Wherever a method is named below, the value is a machine-learned estimate of what it would give, not a calculation or measurement. Some random noise has been added.

In this work, the association energy for neutral pair from neutral constituents (isolated defects minus complex) for a nearest-neighbor Co(Si)–Cuᵢ pair in zincblende SiGe (modeled as an ordered alloy) at the ML-estimated HSE06 level is about 1.9 eV.
The value we adopt for the ML-estimated HSE06 binding energy of the complex (neutral defects, > 0 is attractive) of an Au dopant on a Zr site paired with a S dopant on an O site (Au_Zr–S_O) in ordered Hf0.5Zr0.5O2 (Pc, atomically ordered alloy) is 1.98 eV.
Our ML-estimated r2SCAN+rVV10 estimate of the interfacial work of separation for Cu(111) bonded to N-terminated tungsten carbide-structured TaN(10-12) with 13.6 Cr atoms per square nanometre in between (remark: this method has passed no lab check, and failed one on pairs that react) is about 3.9 J/m^2.
The binding energy of the complex for neutral defects (positive means attraction) that ML-estimated HSE06 assigns to the Fe_Zn-B_i complex in zinc-blende ZnTe is about 2.34 eV.
With ML-estimated r2SCAN, the segregation energy (energy change on moving the dopant from inside the semiconductor to its most stable interface site) for Al at a site normally held by Si at the interface between LaSn3 (relaxed from COD 5910073) and Si(110) (remark: an idealized interface) is -1.5 eV.
Result for an extra Co atom between lattice sites where YZn3 meets Si(110) (remark: an idealized interface), ML-estimated r2SCAN level, interface segregation energy: about -1.43 eV.
With the ML-estimated r2SCAN functional, the segregation energy per dopant atom for a substitutional S atom at an interface site in the Sr/Si(001) stack (remark: an idealized interface) works out to -2.9 eV.
